Estimates, from a fitted model

For each compound: ML-estimated bandgap [eV]; ML-estimated total thermal conductivity [W/m·K]
Sr2GeS3.95Te0.05: 2.94 1.12
Cd0.08Mo0.92SeS: 1.56 16.0
Na1.7Ag0.3Te: 2.41 0.99
ZnS0.9Se0.1: 3.36 7.9
Rb0.5Na0.5I: 5.44 0.95
AgGa0.95In0.05Se2: 1.73 0.85
Fe(ClO3)3: 3.00 2.47
Cs2FeBr5: 1.92 0.74
Rb2SeBr6: 2.05 0.56
Li1.1Cu0.9ZnSnS4: 1.90 2.81
EuCdGe0.92Sn0.08Se4: 2.19 0.97
Zn2.8Be0.2P2: 1.45 3.31
Sb1.94Gd0.06Se3: 1.08 0.81
RbGdS1.4Se0.6 (R-3m): 3.48 1.81
Ga2MnPbS5: 2.37 1.21
Al0.78Ga0.22As: 2.20 19.5
orthorhombic DyNd0.9Ho0.1Te3 (No. 63): 0.78 0.83
Sc4Ba3Pd6S15: 1.13 1.50
P2Te4O11: 3.66 2.86
Ba2As7HO14: 3.90 1.31
P0.5Hf0.5OsS: 0.99 6.3
Zn2TeSe: 2.23 6.9
TaRhSn: 1.37 8.6
Ba0.75Sr0.25ZrO3: 4.97 3.44
ScMoN3: 1.53 9.9
Cu0.7Co0.3AlCl4: 3.55 1.07
monoclinic SbClO2F8 (No. 14): 4.80 0.98
Ge0.03TePb0.97: 0.30 1.87
MnSmAgTe3: 0.90 0.80
Na7AlCo9Te14: 0.55 1.16
Cs2.9Rb0.1Sb2Br9: 2.51 0.311
La3B3Ru2O13: 1.58 2.99